Output of a DFT surrogate for possibly hypothetical materials.

ML-r2SCAN+rVV10 run on KBiCuCl6 in #5 finished: hole mass = 11.5 m_e
ML-r2SCAN+U run on CaInO2I in C2/m finished: hole mass = 1.68 m_e
ML-DFT-r2SCAN run on Cs3In(IO3)6 in I-42d finished: hole mass = 6.7 m_e
ML-r2SCAN+rVV10 run on (NH4)2PdF6 in P-1 finished: hole mass = 7.7 m_e
ML-DFT-r2SCAN run on BaSrCaLa2P16 in #36 finished: hole mass = 1.58 m_e
ML-DFT-r2SCAN run on Mg2MnGe2H13 in #4 finished: hole mass = 6.1 m_e
ML-r2SCAN+U run on CrV2O6 in C2 finished: hole mass = 7.2 m_e
ML-r2SCAN+rVV10 run on Cs(H2Se)(SeH) in P-1 finished: hole mass = 2.90 m_e
ML-r2SCAN+rVV10 run on Sr2BiYSe5 in #20 finished: hole mass = 0.63 m_e
ML-r2SCAN+rVV10 run on Cs2GeSe2 in #2 finished: hole mass = 3.9 m_e
ML-r2SCAN+rVV10 run on TaTeCl9 in P-1 finished: hole mass = 4.7 m_e
ML-r2SCAN+rVV10 run on SrLaMnAlO6 in P4/nmm finished: hole mass = 1.80 m_e
ML-r2SCAN+rVV10 run on Al2SbOCl7 in #11 finished: hole mass = 7.5 m_e
ML-r2SCAN+rVV10 run on In2S5 in #15 finished: hole mass = 1.92 m_e
ML-r2SCAN+U run on CaMg2VF8 in P21/c finished: hole mass = 37 m_e
ML-r2SCAN+U run on SnV3O8 in Cm finished: hole mass = 5.4 m_e
ML-DFT-r2SCAN run on Cu2RhO2F in R3m finished: hole mass = 3.7 m_e
ML-DFT-r2SCAN run on ZnTaO3Cl in #2 finished: hole mass = 4.2 m_e
ML-DFT-r2SCAN run on Mg6Zn6Ga5Ge3N18 in Cmm2 finished: hole mass = 2.01 m_e
ML-r2SCAN+rVV10 run on O2H8I3NSn in #33 finished: hole mass = 0.97 m_e
ML-r2SCAN+rVV10 run on Na2SrAg2As2 in #166 finished: hole mass = 0.232 m_e
ML-DFT-r2SCAN run on NiV2Te2O10 in #2 finished: hole mass = 2.52 m_e
ML-r2SCAN+U run on CoFe2TiO6 in #146 finished: hole mass = 5.7 m_e
an ML model of a calculation of effective masses (r2SCAN on HSE06's structure, without spin-orbit coupling) run on HgCd4Te5 in R3m finished: mean hole mass = 0.59 mₑ